A machine-learned model estimated all of the following values to approximate the stated functional; they are not calculations or measurements. Some random noise has been added.

The surrogate r2SCAN work of adhesion (energy per area to part the interface into relaxed surfaces, leaving the impurity where the energy is lower) for an overlayer of Rh(111) on ZrO2(-111) (baddeleyite structure) with 1.4e15 atoms/cm² of B at the buried interface (remark: not checked against measurements) is 1.5 J/m².
For Co at an interstitial site at an interface site in the Gd3Si5/Si(110) stack (remark: an idealized interface), the segregation energy (dopant energy at the best interface site minus that inside the semiconductor) at the surrogate r2SCAN level of theory is about -2.2 eV.
According to surrogate r2SCAN, the relaxed separation work for TiN(001) on polar orthorhombic hafnia-type ZrO2(210) with C at a coverage of 1/3 ML trapped beneath the film (remark: not checked against measurements) equals 0.56 J/m2.
With the surrogate HSE06 functional, the neutral complex binding energy for substitutional H on the As site in the first coordination shell of Ba substituting for In in In0.5Ga0.5As, with In and Ga in alternate (001) planes (the real alloy is mostly random) works out to 1.92 eV.
For a layer of Co(0001) on a substrate of rhombohedral oxyfluoride-type YOF(0001) with 0.29 ML of Cl sandwiched between them (remark: not checked against measurements), we find the surrogate r2SCAN relaxed interfacial work of separation to be about 0.1 J/m2.
Next is the W-on-Si substitution paired with the Ag-on-Ge substitution at nearest-neighbour distance in SiGe, ordered as zinc blende (the real alloy is random), where surrogate HSE06 puts the neutral-state binding energy at about 1.19 eV.
Within the surrogate r2SCAN approximation, the best-site segregation energy (interface minus semiconductor interior) for the Nb (bcc)/Si(001) interface with a substitutional As atom (remark: an idealized interface) takes the value -0.84 eV.
Based on surrogate r2SCAN+rVV10, the relaxed work of separation (cost per unit area of detaching the film, with the impurity on the more favourable face) for a film of K(110) on Si-ended La2SiO5(010) (X1 oxyorthosilicate structure) with P at 4.8 atoms per nm² at the interface (remark: this method failed a lab check: a work of adhesion's change between two substrates) is estimated at 0.7 J/m².
The surrogate HSE06 functional places the defect binding energy (pair and separate parts all uncharged, positive means bound) for Ru substituting for Si in the first coordination shell of the Pd_i defect in SiGe, ordered as zinc blende (the real alloy is random) at about 1.4 eV.
The entry for the RhGa (relaxed from COD 1540930)/SiGe(110) interface with a single Zn atom replacing Si (remark: an idealized interface) records the surrogate r2SCAN segregation energy (energy change on moving the dopant from inside the semiconductor to its most stable interface site) as -0.86 eV.
In the case of a single Na interstitial added to the vacancy-dopant cluster Zn4V in Si (remark: all defects neutral), the stepwise interstitial binding energy from surrogate HSE06 is about 3.0 eV.
The short answer is that the surrogate r2SCAN segregation energy (minimum dopant energy over interface sites minus its energy within the semiconductor) for As on a host lattice site placed at the Hf3Si2-on-Si(111) interface (remark: an idealized interface) is -0.52 eV.
Note on RuAl(110) in contact with Al2O3(100) (β-gallia structure) across an interface containing a sheet density of 1.0e15 S atoms per cm² (remark: this method failed a lab check: a work of adhesion's change between two substrates): work of separation after relaxation with surrogate r2SCAN+rVV10 is 0.4 J/m².
Within surrogate HSE06, the defect-pair binding energy (all species neutral, positive for attraction) for InP with the As-on-P substitution sitting right next to Sn occupying one In site comes to 0.5 eV.
If surrogate HSE06 is used for SiGe, ordered as zinc blende (the real alloy is random) with a single Ta interstitial sitting right next to the Pt-on-Si substitution, the resulting neutral-state binding energy is 1.5 eV.
Going by surrogate r2SCAN, the relaxed separation work for the Ca(111)/TaN-ended Ta2N(-12-11) (ε-Fe2N structure) boundary decorated with 5.9 atoms/nm² of N (remark: not checked against measurements) should be 2.1 J/m².
If you need the pair binding strength (energy by which the neutral pair lies below its separate neutral constituents) for an empty N lattice site adjacent to Sb at a site normally held by B in BN (F-43m), surrogate HSE06 gives about 6.6 eV.
